Estimated by a model fitted to DFT

* V₂GaC(0001)/ThRh₃(111) junction: ML-predicted r²SCAN+rVV10 work per unit area to separate the interface into two free surfaces 5.07 J/m²
* Hf₅Al₃N(101̄1)/RbO(001) junction: ML-predicted r²SCAN+rVV10 (remark: this method failed a lab check: work of separation) work per unit area to separate the interface into two free surfaces 0.3 J/m²
* titanium dioxide (110) (rutile structure) with a cerium(001) overlayer: ML-predicted r²SCAN+rVV10 (remark: this method failed a lab check: a work of adhesion's change between two substrates) reversible work per unit area to separate the interface into two free surfaces 2.82 J/m²
* lanthanum monosulfide (100)/δ-NbN(100) junction: ML-predicted r²SCAN+rVV10 work per unit area to separate the interface into two free surfaces 1.18 J/m²
* cesium(111)/protactinium(110) junction: ML-predicted r²SCAN+rVV10 work per unit area to separate the interface into two free surfaces 0.63 J/m²
* P4/mbm YB4(110) on Pm-3m YPt3(100): ML-predicted r²SCAN+rVV10 work per unit area to separate the interface into two free surfaces 4.13 J/m²
* NdCd(100)/tetragonal molybdenum dioxide (001) junction: ML-predicted r²SCAN+rVV10 work per unit area to separate the interface into two free surfaces 3.38 J/m²
* nickel arsenide (101̄1)/tetragonal zirconia(001) junction: ML-predicted r²SCAN+rVV10 (remark: this method failed a lab check: work of separation) work per unit area to separate the interface into two free surfaces 0.89 J/m²
* indium antimonide (100)/ScPdSb(100) junction: ML-predicted r²SCAN+rVV10 work per unit area to separate the interface into two free surfaces 1.75 J/m²
* dirhodium phosphide (100)/Mn₂Au(001) junction: ML-predicted r²SCAN+rVV10 work per unit area to separate the interface into two free surfaces 4.08 J/m²
* cobalt aluminate (100)/Na₃OCl(100) junction: ML-predicted r²SCAN+rVV10 work per unit area to separate the interface into two free surfaces 1.99 J/m²
* P63mc GaN(0001)B on 6H SiC(0001)B: ML-predicted r²SCAN+rVV10 work per unit area to separate the interface into two free surfaces 4.42 J/m²